Predictions of a model fitted to DFT for possibly hypothetical materials (not simulated directly)

| Formula | Space group | Theory | Result |
|---|---|---|---|
| MgCdSbRhO<sub>6</sub> | P-1 | ML-r2SCAN meta-GGA | ε<sub>∞</sub> 5.03 |
| ZnPbCoF<sub>6</sub> | P-31c | ML-r²SCAN+U and HSE06 | ε<sub>∞</sub> 2.57 |
| Ba<sub>4</sub>SnO<sub>5</sub> | I4 | ML-HSE06 hybrid DFT | ε<sub>∞</sub> 4.13 |
| B<sub>16</sub>H<sub>12</sub>Cl<sub>2</sub>GaN<sub>8</sub> | P-1 | ML-r²SCAN+rVV10 and HSE06 | ε<sub>∞</sub> 3.15 |
| KYMnSb<sub>2</sub>Au | P2 | ML-r2SCAN meta-GGA | ε<sub>∞</sub> 11.6 |
| ErAlV2O8 | P-1 | ML-HSE06, on the structure from r²SCAN+U | ε<sub>∞</sub> 4.02 |
| InNO4 | C2221 | ML-HSE06 hybrid DFT | ε<sub>∞</sub> 2.64 |
| potassium germanium trichloride (KGeCl<sub>3</sub>) | R3m | ML-r²SCAN and r²SCAN+rVV10 | ε<sub>∞</sub> 3.71 |
| Lu3InO6 | R-3 | ML-r2SCAN meta-GGA | ε<sub>∞</sub> 3.87 |
| BaCu<sub>2</sub>PbSeS<sub>3</sub> | P1 | ML-r2SCAN meta-GGA | ε<sub>∞</sub> 8.5 |
| Be<sub>2</sub>TeF<sub>2</sub> | I4/mmm | ML-r2SCAN meta-GGA | r2SCAN high-frequency relative permittivity 4.24 |
| ZnCr<sub>4</sub>Hg<sub>2</sub>S<sub>9</sub> | P2 | ML-r2SCAN meta-GGA | r2SCAN high-frequency relative permittivity 9.0 |
| K<sub>3</sub>HgF<sub>6</sub> | P2<sub>1</sub>/c | ML-HSE06 hybrid DFT | ε<sub>∞</sub> 2.27 |
| AgCa2AlAs2Se | P2/m | ML-r2SCAN meta-GGA | r2SCAN high-frequency relative permittivity 8.4 |
| Li<sub>2</sub>MnGeSe<sub>4</sub> | Pmn2<sub>1</sub> | ML-r2SCAN meta-GGA | ε<sub>∞</sub> 5.34 |
| rhenium(III) chloride (ReCl<sub>3</sub>) | R-3m | ML-r²SCAN and r²SCAN+rVV10 | ε<sub>∞</sub> 4.49 |